Machine-learning estimates, not calculations

crystal, system, functional, remark, transition level below conduction band (0/-1) [eV]
2H-MoS2, Cl dopant on a S site next to a Li dopant on a Mo site (Cl_{S}–Li_{Mo}), ML-estimated HSE, shallow levels aren't counted, 1.11